Estimated by a model fitted to DFT

Compound; Functional; Remark; Work of separation [J/m2]
LaOF(101)/tetragonal HfO₂(101); ML-estimated r²SCAN+rVV10; -; 1.26
YIr₂(100)/HfB₂(0001); ML-estimated r²SCAN+rVV10; -; 5.21
YH₂(111)/Li(110); ML-estimated r²SCAN+rVV10; -; 0.9
cubic TaN(100)/Sc₂Te₃(001); ML-estimated r²SCAN+rVV10; this method failed a lab check: work of separation; 0.91
TiO₂(101) [I4₁/amd]/Sc₂S₃(001); ML-estimated r²SCAN+rVV10; -; 1.12
Cmcm ZrGe2(010) on P4mm BaTiO3(100); ML-estimated r²SCAN+rVV10; this method failed a lab check: work of separation; 1.9
Zr₃Al₃C₅(0001)/LaGa₂(0001); ML-estimated r²SCAN+rVV10; -; 2.38
Mg(101̄1)/ScSi(001); ML-estimated r²SCAN+rVV10; -; 1.62
Ni₂In₃(101̄0)/ThO₂(110); ML-estimated r²SCAN+rVV10; this method failed a lab check: work of separation; 0.93
Fd-3m CoCr2O4(100) on I-42d MgSiAs2(101); ML-estimated r²SCAN+rVV10; -; 2.25
ScTe(101̄3)/Os(101̄0); ML-estimated r²SCAN+rVV10; -; 3.61
NiSb(101̄1)/MgGeAs₂(001); ML-estimated r²SCAN+rVV10; this method failed a lab check: work of separation; 1.94
TiB₂(0001)/AgI(111)A; ML-estimated r²SCAN+rVV10; this method failed a lab check: work of separation; 2.02
P63/mmc Ti2AlN(0001) on F-43m SiC(111)B; ML-estimated r²SCAN+rVV10; this method failed a lab check: work of separation; 6.24
Pd(100)/TiAl(110); ML-estimated r²SCAN+rVV10; -; 5.56
Ir₄Si₅(101̄)/Tl(0001); ML-estimated r²SCAN+rVV10; -; 1.49
YPt₃(110)/InN(112̄0); ML-estimated r²SCAN+rVV10; this method failed a lab check: work of separation; 2.52
Cmcm Nb2B3(010) on P42/mnm MgF2(101); ML-estimated r²SCAN+rVV10; this method failed a lab check: work of separation; 0.82
TiC(100)/Hf₃AlN(001); ML-estimated r²SCAN+rVV10; -; 3.41
MoB(001)/Ag(100); ML-estimated r²SCAN+rVV10; -; 2.49
V₃Sb(110)/GaP(110); ML-estimated r²SCAN+rVV10; this method failed a lab check: work of separation; 3.91
PtGe₂(010)/ScPd₃(110); ML-estimated r²SCAN+rVV10; -; 3.19
P6/mmm ThNi2(10-10) on Fm-3m Al(110); ML-estimated r²SCAN+rVV10; -; 4.54
Zn(0001) on an Al-terminated 211 MAX-type Nb₂AlC(0001) substrate; ML-estimated r²SCAN+rVV10; this method has passed no lab check, and failed one on pairs that react; 1.81